Estimates, from a fitted model

ML-estimated band gap [electron volts]
Ca<sub>0.1</sub>Ba<sub>3.9</sub>In<sub>6</sub>O<sub>13</sub> = 2.87
BiLiSe<sub>2</sub> = 0.21
In2(ZrN2)3 (R-3c) = 2.03
Ce3Ca0.02Mn0.48SiS7 = 2.34
Cu<sub>0.6</sub>Fe<sub>0.4</sub>F<sub>2</sub> = 2.51
ScLiTe<sub>2</sub> = 1.16
Ca0.8Mn0.2O (P63mc) = 4.00
RbMgAs = 1.24
MgLi<sub>2</sub>GeSe<sub>4</sub> = 2.34
Pr<sub>4</sub>Se<sub>0.9</sub>S<sub>2.1</sub>NCl<sub>3</sub> = 2.92
CeBrO = 3.09
SmBaP<sub>2</sub>S<sub>6</sub> = 3.10
S6Sb2SnZn = 1.68
La<sub>3</sub>Si<sub>5</sub>SN<sub>9</sub> = 3.86
ZnGdCsO<sub>3</sub> = 4.60
Pb<sub>2</sub>TaSmO<sub>6</sub> = 3.10
Cu<sub>2</sub>Sc<sub>2</sub>Ba<sub>3</sub>S<sub>2</sub>O<sub>5</sub> = 3.00
Ti2.94Sn0.06O5 (P2/c) = 0.43
Tl<sub>0.05</sub>K<sub>1.95</sub>CoS<sub>2</sub> = 2.06
SiNiS = 0.71
Cd<sub>0.71</sub>Zn<sub>0.29</sub>Se = 1.90
Ba4Fe2Se4Cl5 = 1.83
Sn<sub>0.19</sub>Ge<sub>0.81</sub>S = 1.45
Ba<sub>3</sub>Ag<sub>2</sub>S<sub>4</sub> = 2.62
Zn<sub>0.9</sub>Si<sub>0.1</sub>S (F-43m) = 3.45
RbBSe2 = 2.75
Sr1.9Ba0.1YTaO6 (P21/c) = 4.65
NaBiS<sub>2</sub>O<sub>8</sub> = 4.00
Ba<sub>2</sub>ZnAg<sub>2</sub>Se<sub>2</sub>O<sub>2</sub> (I4/mmm) = 1.80
NaInTe<sub>2</sub>O<sub>8</sub> = 3.26
Rb<sub>2</sub>Te<sub>4</sub>Ni<sub>3</sub> = 0.61
Nb<sub>4</sub>S<sub>9</sub>Br<sub>8</sub> = 1.58